Estimates, from a fitted model

ML-estimated linear thermal expansivity [10⁻⁶/K]:
TiCaRu₁.₄P₀.₆O₆: 9
Ag₁.₈Li₀.₂S: 20
Pt₂RbGe₄: 15
Sn₀.₇₅In₀.₂₅: 22
Mn₃Ga₂Ge₃Se₁₂: 9
cubic CaZr₂N (Fm3̄m, cubic): 8
Ne₀.₉Sm₀.₁: 38
La3Sb9I2O20: 13
Zr₂Dy₂O₇: 9
Fe₀.₀₂SiAl₁.₉₈O₅: 7.2
H2Ni3O10Si3: 11
CaGeN2: 7.2
Cd6FeN5: 11
Er₃B₅S₁₂: 10
Co₅Si₃: 12
orthorhombic PbCl₁.₃Br₀.₇ (Pnma, orthorhombic): 27
BrN: 41
PtZn4: 16
AlHfTiN: 7.9
PO: 28
PbAl2Se2O8 (C2/c): 12
tetragonal Sn₂Co₂Yb (I4/mmm, tetragonal): 14
ErNbTlSbO7: 7.0
Ni2PtO4: 9